{"compound": "Zr3Fe2Ga intermetallic", "space_group": "No. 123", "method": "ML-r²SCAN", "highest plasma frequency ω_p in any direction [eV]": 3.60}
{"compound": "SrZnMg6 intermetallic", "space_group": "No. 38", "method": "ML-r²SCAN", "highest plasma frequency ω_p in any direction [eV]": 4.90}
{"compound": "lanthanum chromium tungsten sulfide LaCr3W3S8", "space_group": "No. 36", "method": "ML-r²SCAN", "highest plasma frequency ω_p in any direction [eV]": 1.30}
{"compound": "palladium gold antimonide Pd9Au2Sb", "space_group": "No. 123", "method": "ML-r²SCAN", "highest plasma frequency ω_p in any direction [eV]": 3.59}
{"compound": "NiCuAl3", "space_group": "C2/m", "method": "ML-r²SCAN", "highest plasma frequency ω_p in any direction [eV]": 6.31}
{"compound": "yttrium nickel aluminum germanide Y2NiAlGe5", "space_group": "No. 38", "method": "ML-r²SCAN", "highest plasma frequency ω_p in any direction [eV]": 5.02}
{"compound": "La7Cr6Ga5S2N2", "space_group": "No. 8", "method": "ML-r²SCAN", "highest plasma frequency ω_p in any direction [eV]": 1.70}
{"compound": "Ca2YAg", "space_group": "P4mm", "method": "ML-r²SCAN", "highest plasma frequency ω_p in any direction [eV]": 3.05}
{"compound": "NiLa3 intermetallic", "space_group": "No. 10", "method": "ML-r²SCAN", "highest plasma frequency ω_p in any direction [eV]": 2.59}
{"compound": "La4Y2Cr3Cu2PdC3", "space_group": "No. 146", "method": "ML-r²SCAN", "highest plasma frequency ω_p in any direction [eV]": 1.82}
{"compound": "Ba8ZrAgAu2 intermetallic", "space_group": "No. 10", "method": "ML-r²SCAN", "highest plasma frequency ω_p in any direction [eV]": 1.71}
{"compound": "DySc2Mn3Pd3Pt3", "space_group": "No. 2", "method": "ML-r²SCAN", "highest plasma frequency ω_p in any direction [eV]": 3.43}
{"compound": "HfZr4Ti4In3Au4", "space_group": "No. 139", "method": "ML-r²SCAN", "highest plasma frequency ω_p in any direction [eV]": 3.01}
{"compound": "Fe7Pd6 intermetallic", "space_group": "No. 166", "method": "ML-r²SCAN", "highest plasma frequency ω_p in any direction [eV]": 4.79}
{"compound": "Ba2YSiS5", "space_group": "No. 36", "method": "ML-r2SCAN+rVV10", "highest plasma frequency ω_p in any direction [eV]": 3.66}
{"compound": "Mg2Mn3Zn", "space_group": "R-3m", "method": "ML-r²SCAN", "highest plasma frequency ω_p in any direction [eV]": 3.09}
{"compound": "Ca2Cu9Zn3 intermetallic", "space_group": "No. 21", "method": "ML-r²SCAN", "highest plasma frequency ω_p in any direction [eV]": 5.88}
{"compound": "Mg2Mn2Al3 intermetallic", "space_group": "No. 164", "method": "ML-r²SCAN", "highest plasma frequency ω_p in any direction [eV]": 4.13}
{"compound": "YbCuSi2Pd", "space_group": "P-6m2", "method": "ML-r²SCAN", "highest plasma frequency ω_p in any direction [eV]": 4.70}
{"compound": "Nb5Cu4Ga intermetallic", "space_group": "No. 123", "method": "ML-r²SCAN", "highest plasma frequency ω_p in any direction [eV]": 5.96}
{"compound": "PtCu", "space_group": "P63/mmc", "method": "ML-r²SCAN", "highest plasma frequency ω_p in any direction [eV]": 7.87}
{"compound": "La2MnPt6Rh intermetallic", "space_group": "No. 166", "method": "ML-r²SCAN", "highest plasma frequency ω_p in any direction [eV]": 2.93}
{"compound": "hafnium zinc boride Hf4ZnB", "space_group": "No. 124", "method": "ML-r²SCAN", "highest plasma frequency ω_p in any direction [eV]": 3.68}
{"compound": "CrAsSe", "space_group": "No. 139", "method": "ML-r²SCAN", "highest plasma frequency ω_p in any direction [eV]": 3.85}